Neural-network predictions for possibly hypothetical materials (not simulated directly).

With ML-r²SCAN, we obtain for Cr6Cu3Te3W2O24 (space group P21) a vibrational free energy (50 K) of 71.0 meV/atom.